Estimates, from a fitted model

Columns: ML-estimated highest optical mode frequency [cm⁻¹]; ML-estimated linear expansion coefficient [×10⁻⁶ K⁻¹]; ML-estimated melting point [kelvin]; ML-estimated hardness [HV]
Na₀.₉₅Li₀.₀₅F (Fm-3m), 298, 33.8, 1200, 67
In4Bi2O9, 709, 11.0, 1600, 618
ZrNF, 678, 8.8, 2100, 1189
Mg₃Pt₂F₁₄, 642, 17.8, 1000, 407
Cs2SeI6 (Fm-3m), 186, 44.6, 720, 69
boron monoselenide (R-3m), 1045, 9.0, 1300, 592
SrTeCO₅, 1332, 17.4, 1200, 305
In0.17Ga0.83P, 381, 5.1, 1500, 794
LuH₁.₈₀₃₂Zr₀.₁₅₆₈N₀.₀₂, 1216, 13.3, 1500, 533
CsFeSeO₄F, 900, 17.8, 980, 306
AuC₂Se, 1692, 18.4, 870, 240
CuNiO₃, 629, 9.4, 1200, 708
Ce₀.₉₅Nd₀.₀₅VO₄, 866, 5.1, 2000, 774
NaAgS₃, 422, 24.5, 640, 92
BaNaLa₃AsP₃, 299, 13.4, 1800, 379
RbNb(TiO₃)₃, 939, 7.2, 1800, 718
Ca4Ta2O9, 802, 10.7, 2400, 733
CuAl₂N₃, 818, 6.0, 1800, 1297
Dy₆NiSe₂, 177, 13.3, 1600, 317
Ca₀.₄Sr₀.₆WO₄, 922, 11.9, 1700, 425
TlCSeN, 1929, 24.4, 520, 85
Li₂.₃Mn₃Ni₀.₇O₈, 654, 12.7, 1400, 760
O3PbSe2, 666, 19.2, 830, 154
YbSmSi₃, 391, 12.3, 1600, 520
PdMnO₂ (R-3m), 645, 7.5, 1800, 707
AgNb(PO₄)₂, 1264, 8.1, 1200, 605
thulium orthotantalate (C2/c), 824, 8.8, 2200, 513
NiSn2P3, 354, 11.1, 880, 512
Mg₃Ru₂O₇, 702, 8.0, 1800, 1178
PtCr₂S₄, 383, 10.6, 1500, 501
potassium plumbite, 498, 24.0, 960, 165
Mg2Ni3GeO7, 701, 10.5, 2100, 960